# Properties predicted by machine learning for possibly hypothetical materials

ML-r2SCAN predicts that Fe3Sn on amorphous SiO2 (remark: a learned potential made the glass; this method failed a lab check) has a Φ_m,eff of 4.44 eV.
ML-r2SCAN gives a crystalline Ni3Ti/Al2O3 stack, with 2 O/nm² at the interface (remark: a learned potential made the glass; this method failed a lab check) a Φ_m,eff of 4.35 eV.